Estimates, from a fitted model

For each compound: ML-estimated shear modulus μ [gigapascals]; ML-estimated highest optical phonon frequency [cm⁻¹]; ML-estimated indentation hardness [GPa]; ML-estimated atomic volume Ω [Å³]; ML-estimated Young's modulus E [gigapascals]
Nb$_{2}$BO is 150 669 16.2 11.57 367
CaMn$_{6}$Pt$_{6}$ is 69 262 5.4 15.90 176
Na$_{6}$SnW$_{3}$O$_{14}$ is 28 916 3.14 13.40 71
Ni$_{4}$Sb$_{7.31}$Sn$_{4.69}$ is 41 220 4.18 22.9 107
Be$_{3}$Al$_{2}$(SiO$_{4}$)$_{3}$ is 110 1127 17.2 8.84 281
Cu$_{2}$GaMn is 43 220 2.60 13.18 114
clinopyroxene CaMgGe$_{2}$O$_{6}$ is 60 888 7.0 11.78 149
Fe$_{3.4}$Cr$_{0.6}$GaAl$_{3}$ is 76 395 6.3 12.88 200
Sb$_{0.2}$As$_{0.8}$ is 28 234 1.74 23.4 69
Dy$_{3}$Ni$_{14}$Fe$_{4}$ is 65 300 4.60 13.51 175
I4/mmm Gd$_{2}$BaAl$_{2}$O$_{7}$ is 100 729 11.0 12.03 241
Fm-3m Ca2TiGeO6 is 110 815 11.5 10.73 271
FeHg$_{12}$Pt$_{3}$ is 20 178 1.43 20.7 56
TiNi$_{4}$B is 100 566 11.4 10.65 272
F$\bar{4}$3m Zn$_{3}$Cu$_{2}$V$_{10}$ is 67 328 5.6 13.82 174
Ti$_{3}$As$_{2}$ is 70 351 7.8 16.36 180